Estimated by a model fitted to DFT

estimated r²SCAN+rVV10 gives a film of tetragonal CaWO4(001) on tetragonal CaMoO4(101) an ideal work of separation of 0.75 J/m². estimated r²SCAN+rVV10 predicts that a film of cubic Pr2O3(100) on tetragonal TmOI(001) has an ideal work of separation of 0.87 J/m².